Estimates, from a fitted model

# ML-estimated formation enthalpy [eV/atom]; ML-estimated modulus of compression [GPa]
O₇Yb₂Zr₂ -3.8, 182
Rb2ScMnF9 -3.3, 35.2
KNa₂O₃P [P2₁/c] -2.2, 40.9
Sn₀.₁Pb₀.₉S -0.50, 50
cobalt diboride -0.19, 255
F₁₃H₃K₃PSr -2.9, 24.2
mercury dihydride 0.26, 14.6
Al₃F₁₉Sr₅ [P-1] -4.1, 64
Na2PdBr4 -1.3, 15.5
MgSb₄Sr₃ -0.9, 38.8
OAl2Cu [Cmcm] -1.2, 121
AgCl₃K₂ -1.7, 23.4
Na₄S₅Y -1.5, 34.5
AgPb₂ 0.05, 52
HfAl₂.₂₂Zn₀.₇₈ -0.43, 111
zirconium difluoride -3.3, 85
AlF2 -3.2, 33.3
O₈Si₃W -2.7, 69
BrH₃Sr₂ -1.1, 36.6
Eu₂O₇Pb₂ -2.2, 160
BI [P4₂/nmc] -0.02, 20.8
IrRh₃ -0.01, 289
Mg3Ti3AsWN7 -1.2, 164
CGa₆O₁₁ -2.1, 157
B₈O₂₆Se₃Sr₅ -2.4, 75
BiRh4 [I4/m] 0.00, 192
Cu2Se5Te [C2/m] -0.12, 41.3
ClPb -0.9, 26.6
MoY₁₀ -0.05, 43.5
K3La2I9 -1.7, 13.1
CaAl2H8 [P-3m1] -0.22, 28.1
Cs4CdCl6 [R-3c] -2.1, 14.3